Rough figures, taken from calculations and perturbed at random

[approximate HSE06] wurtzite GaN, substitutional indium on the gallium sublattice paired with interstitial nitrogen: fixed-charge binding energy (q = +2) = -0.39 eV
[approximate r2SCAN] Y2O3 (Ia-3), In in interstitial configuration with charge +3, bixbyite: migration barrier (in all three dimensions) = 1.75 eV
[approximate HSE06] polar orthorhombic HfO2, nearest-neighbour pair of C at a site normally held by O and C substituting for O (remark: a level of C_O–C_O may be missing): +2/+1 thermodynamic level (from VBM) = 3.24 eV
[approximate HSE06] diamond, C at an interstitial site with one Mg atom in place of a host C atom as its nearest neighbour (remark: Mg_C–C_i(+1) has rearranged away from the named sites): transition level above valence band (+1/-1) = 2.85 eV
[approximate HSE06] sphalerite-type CdTe, complex of Ag on the Cd site and As substituting for Te (remark: the host may rearrange around Ag_Cd–As_Te(0); the host may rearrange around As_Te(+1)): binding energy of the 0 complex = 0.11 eV
[approximate r2SCAN] Ge (Fd-3m), interstitial Ag diffusion, diamond-cubic, charge +1: long-range migration barrier (in all three dimensions) = 0.71 eV
[approximate r2SCAN] monoclinic ZrO2, 0 state of the C_O-V_O pair: migration barrier (along [0 1 0]) = 2.42 eV
[approximate HSE06] molybdenite (MoS2) (P63/mmc), first-neighbour pair formed by the V_S defect and a vacancy left by a missing Mo atom (remark: a lower state of v_Mo–v_S(-1) may be missing): binding energy (positive if they attract) (v_Mo(-1) + v_S(0) → v_Mo–v_S(-1)) = 2.38 eV